A fitted model's guesses for possibly hypothetical materials (not calculations)

ML-r²SCAN run on RaZn2P2 in #139, (001) surface finished: valence band maximum below the vacuum level = 1.42 eV
ML-r²SCAN run on EuPdP in P63/mmc, Eu and Pd on each other's sites, charge: 0 finished: ΔE for site exchange of a nearby atom pair = 4.62 eV